Machine-learning estimates for possibly hypothetical materials

Crystal & Symmetry & Theory & Largest longitudinal piezoelectric charge coefficient [pC/N] \\
\hline
hexagonal Gd$_{3}$CuAlS$_{7}$ & P6$_{3}$ & ML-r2SCAN and HSE06 & 16.2 \\
orthorhombic Ca$_{4}$OF$_{6}$ & P2$_{1}$2$_{1}$2$_{1}$ & ML-r2SCAN & 1.5 \\
ScIn5Al6O18 & Cm & ML-r2SCAN & 2.9 \\
cubic CuBC$_{4}$Si$_{4}$ & P$\bar{4}$3m & ML-r2SCAN & 0.6 \\
monoclinic BaAgAsSnSe$_{4}$ & C2 & ML-r2SCAN+rVV10 and r2SCAN & 23.6 \\
LaMnIrO6 & P312 & ML-r2SCAN+U and HSE06 & 2.9 \\
Ca5OS4 & I4 & ML-r2SCAN+rVV10 and r2SCAN & 3.8 \\
SrGa2As2O7 & Pca21 & ML-r2SCAN & 2.9 \\
monoclinic Pb$_{2}$NbO$_{2}$(SeO$_{3}$)$_{2}$Br & P2$_{1}$ & ML-r2SCAN & 10.6 \\
tetragonal CdMoTeO$_{6}$ & P$\bar{4}$2$_{1}$m & ML-r2SCAN+rVV10 and r2SCAN & 11.3 \\
monoclinic Na$_{2}$CdSiTe$_{3}$Se & Cm & ML-r2SCAN+rVV10 and r2SCAN & 24.3 \\
orthorhombic Sr$_{2}$CaBi$_{2}$ & Cmc2$_{1}$ & ML-r2SCAN+rVV10 and r2SCAN & 21.4 \\
tetragonal GaScTeO$_{6}$ & P4$_{2}$nm & ML-r2SCAN & 0.8 \\
tetragonal PbSnO$_{4}$ & I$\bar{4}$m2 & ML-r2SCAN & 2.6 \\
monoclinic CaP$_{2}$N$_{4}$ & Cc & ML-r2SCAN & 21.0 \\
CdGaPTe & R3m & ML-r2SCAN+rVV10 and r2SCAN & 1.7 \\
Cu2O3 & Fdd2 & ML-r2SCAN & 2.8 \\
AlTlMoO6 & P42nm & ML-r2SCAN+U and HSE06 & 4.7 \\
KSmP2S6 & P21 & ML-r2SCAN & 5.4 \\
orthorhombic Cs$_{3}$P$_{4}$ & Fdd2 & ML-r2SCAN+rVV10 and r2SCAN & 3.8 \\
Ba2Th3O9 & P21 & ML-PBEsol+U & 6.2 \\
MnB2O4 & I-42d & ML-r2SCAN & 1.8 \\
AgGaAs4S8 & P-42m & ML-r2SCAN & 7.8 \\
trigonal CRbSiH & P3m1 & ML-r2SCAN & 1.7 \\